Estimates, from a fitted model

# ML-estimated formation enthalpy [eV per atom]; ML-estimated Debye temperature [K]; ML-estimated bulk modulus K [GPa]; ML-estimated highest optical mode frequency [cm-1]; ML-estimated hardness [GPa]
FeZnKF<sub>5</sub>: -2.70, 371, 65, 539, 2.4
Y3Sb3O5F8: -3.17, 305, 57, 699, 3.7
TiC<sub>0.686</sub>Ge<sub>0.294</sub>: -0.93, 744, 190, 679, 2.7
Rh<sub>2</sub>Se<sub>3</sub>: -0.46, 302, 120, 276, 5.2
Ni<sub>3</sub>Yb: -0.33, 299, 140, 266, 3.6
vanadium digermanide: -0.17, 492, 130, 288, 7.1
MnRbS<sub>4</sub>: -0.82, 202, 18, 487, 1.6
Ru2O3: -1.00, 533, 270, 653, 16
Cr8Ir2Ru2O19: -1.83, 513, 210, 745, 15
Na<sub>2</sub>SiS<sub>3</sub>: -1.23, 288, 28, 593, 1.5
Mg<sub>6</sub>Zn: -0.04, 373, 40, 286, 1.3
CdTb<sub>2</sub>O<sub>4</sub>: -3.12, 340, 130, 595, 6.2
Ni<sub>2</sub>Co<sub>3</sub>: -0.04, 456, 190, 281, 1.5
AlKC<sub>2</sub>I<sub>6</sub>: -0.40, 112, 10, 948, 1.2
Mg<sub>3</sub>AsLa<sub>4</sub>: -0.53, 214, 43, 217, 1.8
Zr<sub>2</sub>CeO<sub>6</sub>: -3.73, 494, 160, 711, 10